Estimates for ideal, clean interfaces

With ML-estimated r2SCAN+rVV10, we obtain for Na2PtO2(011) [Immm] with an YSi(001) [Cmcm] overlayer (remark: this method failed a lab check: work of separation) a W_sep of 1.45 J/m^2. Calculations on MoP2(010) [Cmc2_1] with a Nb3Au(100) [Pm-3n] overlayer with ML-estimated r2SCAN+rVV10 yield a W_sep of 3.6 J/m^2. With ML-estimated r2SCAN+rVV10, we obtain for CaMoO4(101) [I4_1/a] with a CaHCl(001) [P4/nmm] overlayer a W_sep of 0.26 J/m^2. Calculations on P63/mcm Zr5Si3(10-10) on P63/mmc Mg(0001) with ML-estimated r2SCAN+rVV10 yield a W_sep of 2.31 J/m^2. With ML-estimated r2SCAN+rVV10, we obtain for Rh(100) [Fm-3m] with a CoGe(100) [C2/m] overlayer a W_sep of 3.94 J/m^2. Calculations on Fm-3m InTe(100) on P4/nmm LaCuOS(001) with ML-estimated r2SCAN+rVV10 (remark: this method failed a lab check: work of separation) yield a W_sep of 0.95 J/m^2. With ML-estimated r2SCAN+rVV10, we obtain for Na2Se(110) [Fm-3m] with a TlI(010) [Cmcm] overlayer a W_sep of 0.42 J/m^2. With ML-estimated r2SCAN+rVV10, we obtain for Immm K2PtS2(011) on Fm-3m YN(100) a W_sep of 0.58 J/m^2.